Machine-learning estimates, not calculations

Task: estimate the ML-DFT-r2SCAN result for Ge migration by the vacancy mechanism in GaSb (F-43m) (zinc-blende, on Ga's site, paired with a vacancy of Ga, charge 0).
Answer: migration barrier 1.58 eV

Task: estimate the ML-predicted DFT-HSE06 result for a Na-for-Zr substitution neighboring a Cl-for-O substitution (NaZr–ClO) in monoclinic zirconia.
Answer: binding energy of the complex (positive if bound) for Fermi level at the host's own trapped hole's level 0.72 eV

Q: What does ML-estimated DFT-r2SCAN give for interstitial Sb (Sb_{i}) diffusion in cubic cadmium telluride (F-43m, cubic) (zinc-blende, +3 charge state)?
A: The migration barrier is 0.98 eV.

Q: What does ML-DFT-HSE06 give for a Se-for-N substitution neighboring a Nb-for-B substitution (SeN–NbB) in h-boron nitride?
A: The binding energy of the complex (positive if bound) for (Nb_{B}-Se_{N})′ from Nb_{B}′ + Se_{N}× is 3.51 eV.

Task: estimate the surrogate DFT-HSE06 result for a Sr-for-Zn substitution neighboring a Cl-for-O substitution (SrZn–ClO) in wurtzite zinc oxide (P6_3mc, hexagonal).
Answer: binding energy of the complex (positive if bound) for (Cl_{O}-Sr_{Zn})• from Cl_{O}• + Sr_{Zn}× -0.06 eV

Task: estimate the surrogate DFT-HSE06 result for a Ti-for-Ga substitution neighboring a Mn-for-Ga substitution (TiGa–MnGa) in zinc-blende gallium arsenide (remark: shallow levels aren't counted).
Answer: (+/0) CTL above the VBM 0.09 eV

Q: What does ML-DFT-HSE06 give for interstitial B (B_{i}) diffusion in cubic yttrium oxide (Ia-3, cubic) (bixbyite, +3 charge state)?
A: The migration barrier is 2.09 eV.

Q: What does estimated DFT-r2SCAN give for Zr migration by the interstitial mechanism in La2O3 (P-3m1) (hexagonal, charge +4)?
A: The migration barrier is 1.68 eV.

Q: What does ML-estimated DFT-HSE06 give for Se on O's site next to interstitial Ni in MgO (Fm-3m) (remark: shallow levels aren't counted)?
A: The (3+/2+) CTL above the VBM is 0.58 eV.

Q: What does ML-predicted DFT-HSE06 give for interstitial Cl neighboring a vacant O site (Cl_{i}–Va_{O}) in anatase (titanium dioxide) (remark: shallow levels aren't counted)?
A: The (2+/+) CTL above the VBM is 2.83 eV.

Q: What does ML-estimated DFT-HSE06 give for an O-for-N substitution neighboring a Ga-for-N substitution (ON–GaN) in wurtzite aluminum nitride?
A: The binding energy of the complex (positive if bound) for (Ga_{N}-O_{N})••• from Ga_{N}•• + O_{N}• is -0.64 eV.

Task: estimate the ML-DFT-r2SCAN result for Ga-vacancy-assisted migration of Ga-site W in monoclinic gallium oxide (C2/m, monoclinic) (β-phase, -2 charge state).
Answer: migration barrier 2.86 eV

Task: estimate the estimated DFT-r2SCAN result for interstitial Co (Co_{i}) diffusion in cubic gallium phosphide (F-43m, cubic) (zinc-blende, +2 charge state).
Answer: migration barrier 0.71 eV

Task: estimate the ML-DFT-HSE06 result for a Zn-for-Si substitution neighboring a Na-for-Si substitution (ZnSi–NaSi) in alpha-quartz silica.
Answer: binding energy of the complex (positive if bound) for (Na_{Si}-Zn_{Si})′ from Na_{Si}× + Zn_{Si}′ 2.52 eV

Q: What does ML-DFT-HSE06 give for a Ti-for-Sc substitution neighboring an Al-for-Sc substitution (TiSc–AlSc) in cubic scandium oxide (remark: shallow levels aren't counted)?
A: The (+/0) CTL above the VBM is 4.07 eV.

Q: What does ML-predicted DFT-HSE06 give for Si on In's site next to interstitial Cl in bixbyite In2O3 (Ia-3)?
A: The binding energy of the complex (positive if bound) for Fermi level in the middle of the gap is 0.3 eV.

Q: What does ML-estimated DFT-HSE06 give for interstitial H neighboring a Ba-for-C substitution (H_{i}–Ba_{C}) in 3C-silicon carbide (remark: shallow levels aren't counted)?
A: The (2+/+) CTL above the VBM is 0.4 eV.

Q: What does estimated DFT-HSE06 give for B on Hf's site next to Ti on Hf's site in HfO2 (Pca21)?
A: The binding energy of the complex (positive if bound) for (B_{Hf}-Ti_{Hf})• from B_{Hf}• + Ti_{Hf}× is 0.52 eV.

Task: estimate the ML-DFT-HSE06 result for interstitial Co neighboring an Al-for-Mo substitution (Co_{i}–Al_{Mo}) in 2H-molybdenum disulfide (P6_3/mmc, hexagonal).
Answer: binding energy of the complex (positive if bound) for (Al_{Mo}-Co_{i})× from Al_{Mo}′ + Co_{i}• 0.76 eV

Task: estimate the ML-DFT-HSE06 result for a S-for-O substitution neighboring a Na-for-Sn substitution (SO–NaSn) in alpha-tin monoxide.
Answer: binding energy of the complex (positive if bound) for (Na_{Sn}-S_{O})′ from Na_{Sn}′ + S_{O}× 0.02 eV

Task: estimate the estimated DFT-r2SCAN result for interstitial Sb (Sb_{i}) diffusion in cubic zinc sulfide (F-43m, cubic) (zinc-blende, +3 charge state).
Answer: migration barrier 1.23 eV

Task: estimate the ML-predicted DFT-r2SCAN result for Ga migration by the interstitial mechanism in Si (Fd-3m) (diamond-cubic, charge +3).
Answer: migration barrier 0.98 eV

Q: What does estimated DFT-HSE06 give for a Li-for-Al substitution neighboring a Ca-for-Al substitution (LiAl–CaAl) in α-alumina?
A: The binding energy of the complex (positive if bound) for (Ca_{Al}-Li_{Al})× from Ca_{Al}× + Li_{Al}× is 1.48 eV.

Q: What does estimated DFT-HSE06 give for interstitial C neighboring a P-for-Si substitution (C_{i}–P_{Si}) in orthorhombic disilicon dinitride oxide (Cmc2_1, orthorhombic)?
A: The binding energy of the complex (positive if bound) for neutral pair from neutral constituents is 2.9 eV.

Task: estimate the estimated DFT-HSE06 result for interstitial vanadium neighboring an Al-for-Zn substitution in monoclinic IGZO (P2/m, monoclinic) (ordered alloy).
Answer: binding energy of the complex (positive if bound) for Fermi level at the valence band maximum -1.17 eV

Task: estimate the surrogate DFT-HSE06 result for a Ti-for-Sn substitution neighboring a P-for-O substitution (TiSn–PO) in rutile tin dioxide.
Answer: binding energy of the complex (positive if bound) for Fermi level at the conduction band minimum 0.2 eV

Task: estimate the surrogate DFT-HSE06 result for an Y-for-Ga substitution neighboring a Si-for-N substitution (YGa–SiN) in wurtzite gallium nitride (remark: shallow levels aren't counted).
Answer: (0/-) CTL above the VBM 1.75 eV

Q: What does estimated DFT-HSE06 give for an Y-for-B substitution neighboring a Ge-for-B substitution (YB–GeB) in zinc-blende boron arsenide?
A: The binding energy of the complex (positive if bound) for Fermi level at the conduction band minimum is -0.13 eV.

Q: What does ML-DFT-HSE06 give for a vacant Se site neighboring a Ba-for-W substitution (VSe–BaW) in 2H-tungsten diselenide (remark: shallow levels aren't counted)?
A: The (0/-) CTL above the VBM is 0.78 eV.

Q: What does ML-predicted DFT-HSE06 give for a vacant Se site neighboring a Hf-for-Zn substitution (VSe–HfZn) in zinc-blende ZnSe (remark: shallow levels aren't counted)?
A: The (4+/2+) CTL above the VBM is 0.37 eV.

Task: estimate the surrogate DFT-HSE06 result for a Zn-for-Zr substitution neighboring a Mg-for-Zr substitution (ZnZr–MgZr) in zircon (ZrSiO4) (remark: shallow levels aren't counted).
Answer: (-/2-) CTL above the VBM 1.31 eV

Q: What does ML-estimated DFT-HSE06 give for a S-for-O substitution neighboring a Ga-for-Ge substitution (SO–GaGe) in rutile germanium dioxide (P4_2/mnm, tetragonal)?
A: The binding energy of the complex (positive if bound) for Fermi level at the conduction band minimum is 0.11 eV.